Estimates from a network trained on simulations for materials that may not exist:

Compound; Theory; Remark; Elastic modulus [GPa]
a-SiB₀.₂₅₉C₀.₁₁₁N₀.₄₈₁ (density 2.808 g/cm³); ML-r²SCAN+rVV10; a learned potential made the glass; 198
amorphous Zn42Hf39Te19 oxide; ML-r²SCAN+rVV10; a learned potential made the glass; 95